Estimates, from a fitted model

Columns: ML-estimated energy gap [electron-volts]; ML-estimated Young's modulus E [GPa]
Hf0.99CsAgZr0.01Se3, 1.33, 44
Cu2Fe2Sr3S2O5, 1.19, 120
Ba4Sb3Se7.9S0.1Cl, 1.49, 43
Sm3BS0.75Te2.25O3, 1.80, 64
CaNaB5O9, 5.41, 76
EuNb0.9Bi0.1O4 (C2/c), 4.31, 160
Ca3SbP, 1.34, 73
ZnH4C4Se4B6, 2.53, 48
Cl5Sn3F, 3.95, 23
FeW3ZnS8 (P6_3mc), 1.02, 110
Er2Rb3I9, 3.55, 17
K2SiTeO6, 4.30, 110
ErBi2Br0.03I0.97O4, 2.13, 90
AgO0.03F0.97, 2.80, 33
Co0.98Ni0.02Sb2O6, 1.92, 230
YNiAs0.01Sb0.99, 0.16, 140
Zn0.98Al0.01Ge0.02Se0.99, 2.60, 74
Bi11As3O24, 3.04, 80
Fe3HPt2O6, 1.13, 180
N3W, 1.67, 160
CsSnAuS3, 2.44, 21
Sr2Cr1.5Re0.5O6, 1.11, 210
SrCa3GeSi (Pmc21), 1.13, 57
Al0.58Ga0.7As0.3P0.42, 1.35, 100
Ge0.8Sn0.2O2, 4.28, 310
Mg3Cs2Se4 (C2/c), 3.59, 32
SbRuS, 0.95, 220
Li4.65Cr0.35TeO6, 2.91, 140
Sn2MnLa6S14, 1.92, 71
YBr2.7Cl0.3, 5.11, 22
BaP15, 1.39, 45
Ag2BaSn0.28Ge0.72Se4, 1.53, 39